CoAl7Si8O28 in P1 | ML-HSE06 | predicted band gap: 3.56 eV
Al2GaSe3 (aluminum gallium selenide) in P-3m1 | ML-HSE06 | predicted band gap: 1.71 eV
Mg2Cu2Ir3Hf3Sc2Sb3 in R3m | ML-DD-r²SCANH with spin-orbit coupling | predicted band gap: 0.72 eV
Sb3ClO6 in P1 | ML-GW (G0W0 from HSE06) | predicted band gap: 4.34 eV
Cd2GaNS2 in C2/c | ML-HSE06 | predicted band gap: 1.93 eV
Rb2MgSiSe4 in C2 | ML-HSEsol | predicted band gap: 3.56 eV
Pr6RuBr10 in P-1 | ML-HSE06 (remark: 4f levels left out) | predicted band gap: 0.64 eV
Rb2NaAgF6 in Fm-3m | ML-HSE06 | predicted band gap: 2.80 eV
C11H9F2N3O2 in P21 | ML-HSE06 | predicted band gap: 4.09 eV
NaHgAlTe3 (sodium mercury aluminum telluride) in C2221 | ML-HSE06 with spin-orbit coupling | predicted band gap: 1.65 eV
Ba3InPt2O9 (barium indium platinum oxide) in P-3m1 | ML-HSE06 | predicted band gap: 0.00 eV
SiAs4Se8 in F-43m | ML-G0W0 with spin-orbit coupling | predicted band gap: 0.99 eV